Estimated by a model fitted to DFT

1. monoclinic hafnium(IV) oxide, defect pair of O-site C and interstitial vanadium: surrogate hybrid DFT (HSE06) (remark: shallow levels aren't counted) transition level above valence band (+6/+5) 1.94 eV
2. bixbyite Y2O3, zinc replacing an yttrium atom beside titanium in place of one yttrium atom: surrogate HSE06 (remark: shallow levels aren't counted) transition level above valence band (+2/+1) 0.7 eV
3. wurtzite AlN (P63mc), Si on Al's site next to interstitial K: surrogate HSE06 (remark: shallow levels aren't counted) ε(+2/0) above the valence band maximum 4.54 eV
4. zircon, ZrSiO4, nearest-neighbour configuration of a single Nb atom replacing Zr and the Cl_O substitutional defect: ML-predicted HSE06 (remark: shallow levels aren't counted) ε(+2/+1) referenced to the valence band edge 3.26 eV